Estimated by a model fitted to DFT

ML-estimated DFT-HSE06 gives Y_Hf-Ni_i in monoclinic hafnium oxide a binding energy (positive if they attract) (between neutral defects) of 3.3 eV.